Surrogate-model predictions

{"formula": "I4/mcm Cr5B3(101)/Pm-3m FeCo(110) junction", "xc": "ML-r²SCAN+rVV10", "work of separation W_sep [J/m²]": 5.1}
{"formula": "P63/m Nb3Se4(10-10) on Fd-3m MgCu2(100)", "xc": "ML-r²SCAN+rVV10", "work of separation W_sep [J/m²]": 1.4}
{"formula": "Zr(0001) on NiSi(111)", "xc": "ML-r²SCAN+rVV10", "remark": "this method has passed no lab check, and failed one on pairs that react", "work of separation W_sep [J/m²]": 4.3}
{"formula": "Fm-3m ScS(100)/R-3c LaCuO3(01-12) junction", "xc": "ML-r²SCAN+rVV10", "work of separation W_sep [J/m²]": 5.2}
{"formula": "Im-3m Fe(110) on C2/m Ni3Sn4(20-1)", "xc": "ML-r²SCAN+rVV10", "work of separation W_sep [J/m²]": 3.4}
{"formula": "Fm-3m Rh2P(100)/Pm-3m SrTiO3(100) junction", "xc": "ML-r²SCAN+rVV10", "remark": "this method failed a lab check: work of separation", "work of separation W_sep [J/m²]": 3.3}
{"formula": "Pm-3m LuMg(100) on Fm-3m BaF2(111)", "xc": "ML-r²SCAN+rVV10", "remark": "this method failed a lab check: work of separation", "work of separation W_sep [J/m²]": 1.1}
{"formula": "I41md TaAs(101)/Im-3m Na(110) junction", "xc": "ML-r²SCAN+rVV10", "work of separation W_sep [J/m²]": 1.6}
{"formula": "Pna21 BiInO3(110)/P4/nmm Ba2OTe(001) junction", "xc": "ML-r²SCAN+rVV10", "work of separation W_sep [J/m²]": 0.5}
{"formula": "Fm-3m ScS(100) on P6222 TaGe2(0001)", "xc": "ML-r²SCAN+rVV10", "work of separation W_sep [J/m²]": 1.7}
{"formula": "Pm-3m NdHg(110) on R-3m Ba3P2O8(0001)", "xc": "ML-r²SCAN+rVV10", "remark": "this method failed a lab check: work of separation", "work of separation W_sep [J/m²]": 0.6}
{"formula": "P6/mmm YGa2(10-11)/I4/mcm SrS2(100) junction", "xc": "ML-r²SCAN+rVV10", "remark": "this method failed a lab check: work of separation", "work of separation W_sep [J/m²]": 2}
{"formula": "Sb(0001) on WSi2(110)", "xc": "ML-r²SCAN+rVV10", "remark": "this method has passed no lab check, and failed one on pairs that react", "work of separation W_sep [J/m²]": 1.5}
{"formula": "Fm-3m TiN(100)/P63/mmc K3As(0001) junction", "xc": "ML-r²SCAN+rVV10", "remark": "this method failed a lab check: work of separation", "work of separation W_sep [J/m²]": 0.4}
{"formula": "I4/mcm Zr2Ni(211)/R-3m NaHoS2(10-14) junction", "xc": "ML-r²SCAN+rVV10", "remark": "this method failed a lab check: work of separation", "work of separation W_sep [J/m²]": 1.6}
{"formula": "P6/mmm TaB2(10-11)/I41/amd Mo2N(100) junction", "xc": "ML-r²SCAN+rVV10", "work of separation W_sep [J/m²]": 3.1}
{"formula": "I4/mcm CuAl2(110) on I4/mmm Ca4P2O(101)", "xc": "ML-r²SCAN+rVV10", "remark": "this method failed a lab check: work of separation", "work of separation W_sep [J/m²]": 1.4}
{"formula": "Fm-3m Ag(111)/I-42m Cu2CdSiTe4(110) junction", "xc": "ML-r²SCAN+rVV10", "remark": "this method failed a lab check: work of separation", "work of separation W_sep [J/m²]": 0.8}
{"formula": "Im-3m Mo(100)/Fm-3m Al(111) junction", "xc": "ML-r²SCAN+rVV10", "work of separation W_sep [J/m²]": 4.5}
{"formula": "P6/mmm YCu5(11-21) on Fm-3m Ar(111)", "xc": "ML-r²SCAN+rVV10", "remark": "this method failed a lab check: work of separation", "work of separation W_sep [J/m²]": 0.2}
{"formula": "P4/mmm TiAlN2(110) [rock salt (100)] on P-3m1 TiSe2(0001)", "xc": "ML-r²SCAN+rVV10", "work of separation W_sep [J/m²]": 1.2}
{"formula": "Fm-3m Pt(100) on P42/mmc PtS(001)", "xc": "ML-r²SCAN+rVV10", "remark": "this method failed a lab check: work of separation", "work of separation W_sep [J/m²]": 2.3}
{"formula": "Fm-3m HfN(100)/P63cm YInO3(10-10) junction", "xc": "ML-r²SCAN+rVV10", "remark": "this method failed a lab check: work of separation", "work of separation W_sep [J/m²]": 2.9}
{"formula": "P-6m2 NbN(10-10)/Fm-3m LaBi(100) junction", "xc": "ML-r²SCAN+rVV10", "work of separation W_sep [J/m²]": 1.4}
{"formula": "Pm-3m LaB6(111) on P63/mmc WB2(0001)", "xc": "ML-r²SCAN+rVV10", "work of separation W_sep [J/m²]": 3.9}
{"formula": "Pm-3m TiRe(110)/Fm-3m PbS(110) junction", "xc": "ML-r²SCAN+rVV10", "remark": "this method failed a lab check: work of separation", "work of separation W_sep [J/m²]": 2.7}
{"formula": "Ba(110) on LaPO4(010)", "xc": "ML-r²SCAN+rVV10", "remark": "this method failed a lab check: a work of adhesion's change between two substrates", "work of separation W_sep [J/m²]": 0.6}
{"formula": "Im-3m Li(100)/Cmc21 K2Se3(010) junction", "xc": "ML-r²SCAN+rVV10", "remark": "this method failed a lab check: work of separation", "work of separation W_sep [J/m²]": 2.6}
{"formula": "Fm-3m Ag(111)/Fd-3m ZnCr2O4(111) junction", "xc": "ML-r²SCAN+rVV10", "remark": "this method failed a lab check: work of separation", "work of separation W_sep [J/m²]": 1.1}
{"formula": "Pmn21 WTe2(001) on P63/mmc Mo2GaC(10-12)", "xc": "ML-r²SCAN+rVV10", "work of separation W_sep [J/m²]": 1.1}
{"formula": "P63mc MoN(10-11) on P63/mmc V2GaC(0001)", "xc": "ML-r²SCAN+rVV10", "work of separation W_sep [J/m²]": 4.8}
{"formula": "P6/mmm YSi2(11-20)/Immm Rb2PtS2(011) junction", "xc": "ML-r²SCAN+rVV10", "remark": "this method failed a lab check: work of separation", "work of separation W_sep [J/m²]": 0.4}